Compound	Symmetry	Case	Functional	Remark	Result
InGaSb₂ (100) (P4̄m2) [zincblende (110)] grown on Ag₂BaGeS₄ (001) (I4̄2m)	-	-	ML-r²SCAN+rVV10 with HSE06 band edges	-	ΔEv (film relative to the substrate) 0.91 eV
largely disordered Be₃W on amorphous Al₂O₃, with 7 O/nm² at the interface	-	-	ML-DFT (r2SCAN)	a learned potential made the glass; this method failed a lab check	eWF 4.17 eV
CdTe (001)–MgIn interface	-	-	ML-r²SCAN with HSE06 band edges	this method failed a lab check	barrier height ΦBn 0.01 eV
intermetallic Li₂TlInCo₄	P4/mmm, #123	(2 2 1) face	ML-DFT (r2SCAN)	-	vacuum work function 3.62 eV
yttrium rhodium germanide (Y₂RhGe)	Amm2, #38	(1 1 1) face	ML-DFT (r2SCAN)	-	γ_surf 1.12 J/m^2
TaC (100)/single-layer PtS₂ junction	-	-	ML-r²SCAN+rVV10	-	rigid work of separation 1.27 J/m^2
Mg₃Zn₁₄S₆O₁₁	Immm, #71	-	ML-DFT (r2SCAN)	-	hole effective mass mh* 1.19 mₑ
melt-quenched amorphous SiHfON (25.7 at.% Si, 12.1 at.% Hf, 35.5 at.% O and 26.7 at.% N)	-	-	ML-r²SCAN with HSE06's shift	a learned potential made the glass; this method failed a lab check	predicted Eg (Tauc) 4.20 eV
CaMo on amorphous ZrO₂	-	-	ML-DFT (r2SCAN)	a learned potential made the glass	unrelaxed work of adhesion 3.13 J/m^2
melt-quenched amorphous SiAlYON (19.2 at.% Si, 16.2 at.% Al, 1.5 at.% Y, 59.3 at.% O and 3.8 at.% N)	-	-	an ML model of a learned potential	-	density (d) 2.64 g/cm3
Ta₆Ti₂V₃Zn₂Fe₃	Pmmm, #47	-	ML-DFT (r2SCAN)	-	bulk modulus B0 170 GPa
In2Si4PtAu	I41/a	(001) surface	ML-DFT (r2SCAN)	-	vacuum work function 4.43 eV